Estimated by a model fitted to DFT

P63/mmc AlTi4N3(0001) on Pnma PdSi(101) by surrogate r2SCAN+rVV10 => ideal work of separation (W_sep) 4.14 J/m^2
Co2B(101) (I4/mcm) with a LaPb3(100) (Pm-3m) overlayer by surrogate r2SCAN+rVV10 => ideal work of separation (W_sep) 2.59 J/m^2